Properties predicted by machine learning for possibly hypothetical materials

Formula, Space group, Method, Real part of the complex refractive index at 589 nm
KBi₃O₆, #14, ML-r²SCAN shifted to the HSE06 gap, 2.50
La₃SiN₄Br, #62, ML-r²SCAN shifted to the HSE06 gap, 2.53
Fe(SCN)₂, #12, ML-r²SCAN+rVV10 shifted to the HSE06 gap, 2.20
Zn₃SbAsO₈, #14, ML-r²SCAN+U shifted to the HSE06 gap, 1.96